Estimates, from a fitted model

Columns: ML-estimated Debye temperature θ_D [K]; ML-estimated bulk modulus [GPa]; ML-estimated Hill shear modulus [GPa]; ML-estimated energy of formation [eV atom⁻¹]
LaSi2Rh2 | 362 120 80 -1.06
Na3Li9Y2Ga8Si19 | 447 59 39.9 -0.24
Ca2.42Al0.58O4 (calcium aluminum oxide) | 531 120 55 -3.09
MnLaGe3 (manganese lanthanum germanide) | 269 79 47.2 -0.55
intermetallic SrNi4Cd | 298 110 44.6 -0.14
CdO2 | 370 130 41.3 -0.84
intermetallic BaCo2 | 169 55 16.2 0.14
BaCaSi | 245 33 19.4 -0.50
Ba3V2Se7 [P63] | 175 35 14.0 -1.54
LiCd4P3 (lithium cadmium phosphide) | 267 60 29.3 -0.34
Na4Pt2Sn3O12 (sodium platinum tin oxide) | 414 130 59 -1.63
ZrAs1.52S0.48 | 381 120 65 -1.15
intermetallic CeNi2Pb | 195 90 28.6 -0.40
Dy6MnSe2 (dysprosium manganese selenide) | 214 64 33.9 -0.90
PrGa2P3Pd3Pt3 | 239 160 43.9 -0.78
ErSbAu | 218 80 39.2 -0.84